Estimates for ideal, clean interfaces

ML-r2SCAN+rVV10 predicts that cubic C (111)/orthorhombic Ag2SO4 (001) has a separation work of 1.5 J m-2.
ML-r2SCAN+rVV10 gives H-phase Ti2AlN (0001)/fcc Cu (110) a separation work of 4.3 J m-2.
ML-r2SCAN+rVV10 predicts that tetragonal FePt (101)/rhombohedral RbTmS2 (10-14) (remark: this method failed a lab check: work of separation) has a separation work of 1.4 J m-2.
ML-r2SCAN+rVV10 predicts that B2 LiTl (110)/monoclinic Ti8Se3 (001) has a separation work of 1.7 J m-2.
ML-r2SCAN+rVV10 predicts that Pd(001) on C(110) (diamond structure) (remark: this method failed its lab check) has an ideal work of separation (W_sep) of 4 J m-2.
ML-r2SCAN+rVV10 predicts that hexagonal WS2 (0001)/λ-NdBO3 (011) has a separation work of 0.4 J m-2.
ML-r2SCAN+rVV10 gives CsCl-type TbMg (110)/cubic K2Se (111) (remark: this method failed a lab check: work of separation) a separation work of 0.3 J m-2.
ML-r2SCAN+rVV10 gives tetragonal TaO2 (110)/tetragonal TaRu (101) a separation work of 2.4 J m-2.
ML-r2SCAN+rVV10 gives trigonal Sb2Te (0001)/cubic CoSi2 (111) a separation work of 0.8 J m-2.
ML-r2SCAN+rVV10 gives C40-structured VSi2 (11−21) covered by RuAl (110) (remark: this method has passed no lab check, and failed one on pairs that react) an ideal work of separation (W_sep) of 4 J m-2.
ML-r2SCAN+rVV10 predicts that B-type pentoxide-structured Nb2O5 (111) covered by Ce (111) (remark: this method failed a lab check: a work of adhesion's change between two substrates) has an ideal work of separation (W_sep) of 2.8 J m-2.
ML-r2SCAN+rVV10 predicts that orthorhombic CuSbS2 (001)/orthorhombic SrN6 (001) has a separation work of 0.3 J m-2.
ML-r2SCAN+rVV10 predicts that tetragonal PaAs2 (001)/hexagonal MoS2 (0001) (remark: this method failed a lab check: work of separation) has a separation work of 0.5 J m-2.
ML-r2SCAN+rVV10 gives cubic LuRh2 (100)/tetragonal Y2BiO2 (001) a separation work of 3 J m-2.
ML-r2SCAN+rVV10 gives orthorhombic Ti6Ge5 (110)/tetragonal Ta2Ni (101) a separation work of 4.9 J m-2.
ML-r2SCAN+rVV10 gives cubic ZrO2 (110)/NaCl-type HoN (100) a separation work of 1.9 J m-2.
ML-r2SCAN+rVV10 gives calcite-structured MgCO3 (10−14) covered by CuZn (110) (remark: this method failed a lab check: a work of adhesion's change between two substrates) an ideal work of separation (W_sep) of 0.5 J m-2.
ML-r2SCAN+rVV10 predicts that tetragonal ZrS (001)/tetragonal YSi2 (001) has a separation work of 0.6 J m-2.
ML-r2SCAN+rVV10 predicts that cubic YH2 (111)/cubic LaMg2 (100) has a separation work of 1.3 J m-2.
ML-r2SCAN+rVV10 gives orthorhombic perovskite-structured LaScO3 (010) covered by Os (0001) (remark: this method failed a lab check: a work of adhesion's change between two substrates) an ideal work of separation (W_sep) of 1.5 J m-2.
ML-r2SCAN+rVV10 predicts that orthorhombic perovskite-structured LaScO3 (100) covered by Tl (0001) (remark: this method failed a lab check: a work of adhesion's change between two substrates) has an ideal work of separation (W_sep) of 0.6 J m-2.
ML-r2SCAN+rVV10 predicts that CsCl-type HoRh (111)/tetragonal BaTiO3 (100) (remark: this method failed a lab check: work of separation) has a separation work of 2.6 J m-2.
ML-r2SCAN+rVV10 predicts that hexagonal Ru (10-10)/cubic ZrC (100) has a separation work of 3.3 J m-2.
ML-r2SCAN+rVV10 gives columbite-type CaNb2O6 (100)/hexagonal ZnO (11-20) a separation work of 1.3 J m-2.
ML-r2SCAN+rVV10 predicts that hexagonal HfB2 (11-20)/tetragonal TiAl3 (001) has a separation work of 4.2 J m-2.
ML-r2SCAN+rVV10 gives tetragonal Ca4Sb2O (001)/tetragonal TeO2 (101) a separation work of 1.1 J m-2.
ML-r2SCAN+rVV10 predicts that Pm-3m Cu3Au(100) on Fd-3m YIr2(100) has a separation work of 3.9 J m-2.
ML-r2SCAN+rVV10 predicts that α-Ga (100)/tetragonal NbPd3 (101) has a separation work of 3.5 J m-2.
ML-r2SCAN+rVV10 gives tetragonal Mo2N (101)/hexagonal WC (11-20) a separation work of 5.5 J m-2.
ML-r2SCAN+rVV10 predicts that A15 Nb3Au (100)/cubic GaP (110) (remark: this method failed a lab check: work of separation) has a separation work of 2.7 J m-2.
ML-r2SCAN+rVV10 predicts that Fddd RuAl2(001) on R-3c IrF3(01-12) has a separation work of 1.9 J m-2.
ML-r2SCAN+rVV10 predicts that face-centered cubic Pb (111)/hexagonal InN (0001)A (remark: this method failed a lab check: work of separation) has a separation work of 1.7 J m-2.